film of GdB6 on Ge (111) by ML-r2SCAN with HSE06 band edges (remark: this method failed a lab check; 4f levels left out) => electron barrier 0.45 eV
film of Ag3Sn on F-terminated diamond (111) by ML-r2SCAN with HSE06 band edges (remark: this method failed a lab check) => electron barrier 0.76 eV
α-FeSi2 on α-Ga2O3(0001) by ML-r2SCAN with HSE06 band edges (remark: this method failed a lab check) => electron barrier 0.28 eV
GdSi2 on F-terminated diamond(001) by ML-r2SCAN with HSE06 band edges (remark: this method failed a lab check; 4f levels left out) => electron barrier 0.70 eV